Surrogate-model predictions

We ran ML-HSE06 on the Al_Ga-Sb_i pair in zinc-blende GaSb (F-43m) (remark: shallow levels aren't counted) and found that its 0/-1 thermodynamic level (from VBM) is 0.57 eV. We ran surrogate HSE06 on beryllium replacing a gallium atom next to oxygen in place of one phosphorus atom in zinc-blende GaP and found that its complex binding energy, Be_Ga(-1) + O_P(-1) → Be_Ga–O_P(-2) is 0.02 eV. When interstitial Co atoms in the +3 charge state in MgO (Fm-3m) (rock-salt) is calculated with ML-r2SCAN, the migration barrier is 0.84 eV. We ran ML-predicted HSE06 on the Lu_Hf-Se_O pair in polar orthorhombic HfO2 (remark: shallow levels aren't counted) and found that its (+5/+3) level measured from the valence band maximum is 0.83 eV. We ran ML-HSE06 on W on Al's site next to interstitial Mn in wurtzite AlN (remark: shallow levels aren't counted) and found that its ε(+5/+4) measured down from the conduction band edge is 4.94 eV. When an extra, interstitial Li atom beside a Hf vacancy in HfZrO4 (Pc) (an ordered alloy) is calculated with ML-estimated HSE06 (remark: shallow levels aren't counted), the transition level for +1/0 relative to the VBM is 1.36 eV. When a vacant O site and an interstitial Be atom on neighbouring sites in β-Ga2O3 is calculated with ML-predicted HSE06, the binding energy of the pair in charge state 0 is 0.51 eV. We ran surrogate HSE06 on a nearest-neighbor pair of substitutional Sb on the Al sublattice and a Mg atom occupying an Al site in B3 AlAs (remark: shallow levels aren't counted) and found that its energy of the +1/0 transition above the valence band top is 1.35 eV. We ran estimated HSE06 on the 1NN complex of Si at a site normally held by Ga with Mo on the Ga sublattice in wurtzite GaN and found that its neutral complex dissociation energy is 0.17 eV. We ran ML-estimated HSE06 on the Cd_Cu-F_i pair in cuprite Cu2O and found that its binding energy (positive if they attract) (Cd_Cu(0) + F_i(-1) → Cd_Cu–F_i(-1)) is 0.4 eV. When the H_C-V_C pair in diamond is calculated with ML-HSE06 (remark: shallow levels aren't counted), the transition level below conduction band (+2/+1) is 5.22 eV. When a nearest-neighbor pair of Zr at a Si site and a Ta_Si substitution in β-Si3N4 is calculated with estimated HSE06, the pair binding energy (Ta_Si(-1) + Zr_Si(-1) → Ta_Si–Zr_Si(-2)) is 0.77 eV. We ran ML-estimated HSE06 on a complex of an extra F atom between lattice sites and a single Br atom replacing O at nearest-neighbour separation in α-quartz GeO2 (P3121) and found that its binding energy (positive if they attract) (Br_O(+1) + F_i(+1) → Br_O–F_i(+2)) is -0.16 eV. When a complex of substitutional bismuth on the silicon sublattice and a nitrogen interstitial in 4H-SiC is calculated with surrogate HSE06, the energy released by the reaction Bi_Si(-1) + N_i(-1) → Bi_Si–N_i(-2) is -0.01 eV. We ran ML-predicted r2SCAN on Ru in interstitial configuration in the +1 charge state in ZrO2 (tetragonal) and found that its migration barrier is 2.13 eV. We ran ML-predicted HSE06 on a C atom at an interstitial site beside W replacing a Sn atom in litharge-type SnO and found that its stabilization energy of the pair in W_Sn(+1) + C_i(0) → W_Sn–C_i(+1) is 0.83 eV.